Surrogate-model predictions

| Compound | Symmetry | Case | Method | Remark | Result |
|---|---|---|---|---|---|
| α-Al2O3 | - | single Y atom replacing Al with an interstitial N atom as its nearest neighbour | ML-HSE06 | - | energy gain upon Y_Al(0) + N_i(-1) → Y_Al–N_i(-1) 0.35 eV |
| cuprite Cu2O | - | Te_int with charge 0 | ML-estimated HSE06 | - | long-range migration barrier 0.47 eV |
| diamond | - | vacancy-assisted Al on C sites (with V_C) carrying total charge +1 | estimated HSE06 | - | migration barrier 8.77 eV |
| AlN | P63mc | interstitial C diffusion, wurtzite, charge 0 | ML-estimated r2SCAN | - | long-range migration barrier 1.72 eV |
| Y2O3 | - | interstitial Bi atom in charge state +3, bixbyite | surrogate r2SCAN | - | kinetic barrier to long-range diffusion 1.75 eV |
| InGaZnO4 | P2/m | Li-on-Ga substitution directly beside substitutional W on the In site, an ordered alloy | ML-estimated HSE06 | shallow levels aren't counted | ε(+1/0) referenced to the valence band edge 2.67 eV |
| monoclinic HfO2 | - | Fe in place of one Hf atom paired with Sn replacing a Hf atom | ML-HSE06 | - | pair binding energy for a Fermi level at mid-gap 0.01 eV |
| tetragonal SrTiO3 | I4/mcm | Ca_Sr-V_Ti pair | estimated HSE06 | - | binding energy (attraction positive) for Ca_Sr(0) + v_Ti(-4) → Ca_Sr–v_Ti(-4) -0.12 eV |
| zinc-blende GaAs | F-43m | Be_Ga-F_As pair | ML-HSE06 | - | pair binding energy (Be_Ga(-1) + F_As(+2) → Be_Ga–F_As(+1)) 1 eV |
| rhombohedral perovskite LaAlO3 | - | N on O's site next to P on Al's site | surrogate HSE06 | - | defect-pair binding energy for N_O(-1) + P_Al(+2) → N_O–P_Al(+1) 1.03 eV |
| rutile TiO2 | - | first-neighbour pair formed by the F_i defect and the Al_Ti substitutional defect | estimated HSE06 | - | energy gain upon Al_Ti(-1) + F_i(+1) → Al_Ti–F_i(0) 0.63 eV |
| 4H-SiC | - | B_Si-F_i complex | ML-HSE06 | shallow levels aren't counted | ε(0/-2) − E_V 2.16 eV |
| wurtzite GaN | - | As_N-Te_N pair | ML-estimated HSE06 | - | binding energy (positive if they attract) (between neutral defects) 0.07 eV |
| silicon | - | O-on-Si substitution as a nearest neighbour of N at a site normally held by Si | ML-predicted HSE06 | - | fixed-charge binding energy for N_Si(0) + O_Si(0) → N_Si–O_Si(0) 2.67 eV |
| InP | F-43m | Ba_In + V_In complex in the -4 charge state, zinc-blende | ML-predicted r2SCAN | - | activation energy for migration 2.24 eV |
| α-quartz SiO2 | - | Ge_Si-Te_O pair | surrogate HSE06 | - | binding energy for E_F pinned at mid-gap 0.63 eV |
| GaSb-I | - | Cl substituting for Sb adjacent to Fe at a site normally held by Ga | ML-HSE06 | - | binding energy of the -1 complex 0.52 eV |
| orthorhombic Si2N2O | - | C on interstitial sites [-2] | estimated r2SCAN | - | rate-limiting migration barrier 1.99 eV |
| β-gallium oxide | - | interstitial vanadium diffusion, 5+ charge state | surrogate DFT-r2SCAN | - | migration barrier 1.1 eV |
| bulk hexagonal BN | - | Sn on B's site next to Sn on B's site | estimated HSE06 | - | binding energy for all-neutral constituents 1.43 eV |
| GaP (gallium monophosphide) | F-43m | vanadium hopping between interstitial positions, zinc-blende, singly positive | ML-estimated DFT (r2SCAN) | - | migration barrier 1.06 eV |
| zinc-blende ZnSe | - | Zn at a Se site beside La at a Zn site | estimated HSE06 | shallow levels aren't counted | location of ε(0/-1) above the valence band edge 2.41 eV |
| LiTaO3 | - | mobile interstitial Co, q = +1, rhombohedral | ML-estimated r2SCAN | - | migration enthalpy 1.24 eV |
| Hf0.5Zr0.5O2 in hafnia's polar orthorhombic form, with Hf and Zr in alternate (001) planes | - | nearest-neighbour configuration of P occupying one Zr site and one Ta atom in place of a host Zr atom | ML-HSE06 | - | complex binding energy for total charge +3 0.11 eV |